Estimated by a model fitted to DFT

When tetragonal AlInAs₂(100) [zincblende (110)]/tetragonal Cu₂CdGeTe₄(001) is calculated with ML-estimated r2SCAN+rVV10, the separation work is 0.51 J/m2.

When hexagonal NbSi₂(101̄0)/cubic Na(110) is calculated with ML-estimated r2SCAN+rVV10, the separation work is 1.32 J/m2.

We ran ML-estimated r2SCAN+rVV10 on orthorhombic BiCuS₂(001)/cubic Cu₃TaTe₄(100) and found that its separation work is 0.52 J/m2.

When cubic Ni(110)/hexagonal Os(101̄0) is calculated with ML-estimated r2SCAN+rVV10, the separation work is 4.47 J/m2.

When I-42d CuGaSe2(110) on P4/nmm BaHI(001) is calculated with ML-estimated r2SCAN+rVV10, the separation work is 0.18 J/m2.

We ran ML-estimated r2SCAN+rVV10 on cubic Ta(111)/cubic Al(100) and found that its separation work is 4.14 J/m2.

When I-42d CuGaSe2(101) on R-3m Sr2NBr(0001) is calculated with ML-estimated r2SCAN+rVV10, the separation work is 0.4 J/m2.

We ran ML-estimated r2SCAN+rVV10 on Pm-3m LaCd(110) on P4mm BaTiO3(110) (remark: this method failed a lab check: work of separation) and found that its separation work is 2.33 J/m2.

We ran ML-estimated r2SCAN+rVV10 on P-6m2 WC(10-11) on R3m Sb2TeSe2(0001) (remark: this method failed a lab check: work of separation) and found that its separation work is 1.54 J/m2.

When orthorhombic ZrPtGe(101)/orthorhombic Ag₃Sn(100) is calculated with ML-estimated r2SCAN+rVV10, the separation work is 2.11 J/m2.

When cubic TiN(100)/monoclinic SrGa₄O₇(100) is calculated with ML-estimated r2SCAN+rVV10 (remark: this method failed a lab check: work of separation), the separation work is 2.11 J/m2.

We ran ML-estimated r2SCAN+rVV10 on cubic ZrOS(110)/orthorhombic KO(110) and found that its separation work is 0.94 J/m2.

When hexagonal Ru₇B₃(0001)/cubic Rh₂P(111) is calculated with ML-estimated r2SCAN+rVV10, the separation work is 3.72 J/m2.

We ran ML-estimated r2SCAN+rVV10 on P21 HfZrO4(001) [ferroelectric hafnia (100)] on I41/a HfGeO4(001) and found that its separation work is 3.11 J/m2.

We ran ML-estimated r2SCAN+rVV10 on cubic VRh₃(100)/trigonal Ti₃O(0001) and found that its separation work is 6 J/m2.

We ran ML-estimated r2SCAN+rVV10 on tetragonal ThOTe(001)/hexagonal KSnAs(101̄0) and found that its separation work is 0.45 J/m2.

We ran ML-estimated r2SCAN+rVV10 on Pm-3m NbRh3(100) on Pnnm NiSb2(010) and found that its separation work is 3.18 J/m2.

We ran ML-estimated r2SCAN+rVV10 on I-42d AgGaSe2(110) on Fm-3m Na2Se(111) and found that its separation work is 0.28 J/m2.

We ran ML-estimated r2SCAN+rVV10 on cubic Au(100)/cubic ThN(100) and found that its separation work is 2.64 J/m2.

We ran ML-estimated r2SCAN+rVV10 on rhombohedral Bi₄Se₃(0001)/trigonal Ge₂As₂Te₅(0001) (remark: this method failed a lab check: work of separation) and found that its separation work is 0.38 J/m2.

When hexagonal NbSe₂(0001)/rhombohedral SrNiF₆(112̄0) is calculated with ML-estimated r2SCAN+rVV10 (remark: this method failed a lab check: work of separation), the separation work is 0.33 J/m2.

When rhombohedral RbLuSe₂(0001)/tetragonal Ba₂OTe(001) is calculated with ML-estimated r2SCAN+rVV10, the separation work is 0.15 J/m2.

When P63/mmc CuS(0001) on P4/nmm Ta2Se(001) is calculated with ML-estimated r2SCAN+rVV10, the separation work is 0.63 J/m2.

We ran ML-estimated r2SCAN+rVV10 on Co(0001) in contact with MoSi₂(101) (remark: this method has passed no lab check, and failed one on pairs that react) and found that its ideal work of separation (W_sep) is 4.17 J/m2.